{"formula": "a-Sn18.3Si15O66.7", "xc": "ML-r2SCAN+rVV10", "remark": "a learned potential made the glass", "Young's modulus (Y) [GPa]": 83}
{"formula": "Rb5CuO2S", "sg": "P4/mmm", "xc": "ML-r2SCAN+rVV10", "K0 [GPa]": 25.0}
{"formula": "LiNi2H3", "sg": "I4/mmm", "case": "(301) surface", "xc": "ML-DFT-r2SCAN", "surface energy [J/m2]": 1.00}
{"formula": "K4O(SO4)", "sg": "Cmc2_1", "case": "(021) facet", "xc": "ML-r2SCAN+rVV10", "surface energy [J/m2]": 0.35}
{"formula": "Ba2SnGeTe4", "sg": "Pm", "xc": "ML-G0W0 with spin-orbit coupling", "predicted band-gap energy [eV]": 1.22}
{"formula": "amorphous silicon-sulfur (24 at.% Si and 76 at.% S)", "xc": "ML-r2SCAN+D3", "remark": "a learned potential made the glass", "predicted gap without tail states [eV]": 2.95}
{"formula": "Sr4MgSiBi2Se", "sg": "P6_3/mmc", "xc": "ML-G0W0 with spin-orbit coupling", "predicted band-gap energy [eV]": 0.96}
{"formula": "B10H8Br2CuN2", "sg": "C2/m", "xc": "ML-r2SCAN+rVV10", "effective mass of electrons [m_e]": 3.0}